Compound & Space group & Functional & Density [g/cm³] \\
\hline
Al$_{2}$La$_{8}$Ba$_{2}$Sb$_{2}$O$_{3}$ & No. 123 & ML-r2SCAN+rVV10 & 6.1 \\